Compound	Symmetry	Theory	Hole effective mass [m0]
Tl₃YSc₂Te₆	C2/m, monoclinic	ML-r²SCAN+rVV10	0.205
ZnGaAlTe4	I-4	ML-r²SCAN+rVV10	0.53
Ca₃TaN₃	Cmcm, orthorhombic	ML-r2SCAN	0.76
Ac₃La₃P₂N₁₀	P1̄, triclinic	ML-r²SCAN+rVV10	1.71